# Neural-network predictions

ML-r2SCAN+rVV10 predicts that hexagonal CdSe(10-10) with a hexagonal TiB2(10-12) overlayer (remark: this method failed a lab check) has a work of separation of 1.92 J/m².
ML-r2SCAN, quasi-harmonic to first order gives HIO6Ra2 [I4mm] a mean linear thermal expansion at 300 K by r2SCAN of 17.8 10⁻⁶/K.